Surrogate-model predictions

Pm-3m Ti3AlC(100) on P-42m AgIn5Se8(001) | surrogate r2SCAN+rVV10 (remark: this method failed a lab check: work of separation) | work of interfacial separation 2.65 J/m²
cubic ZnGa2O4(111) covered by orthorhombic BiTaO4(010) | surrogate r2SCAN+rVV10 | work of interfacial separation 2.01 J/m²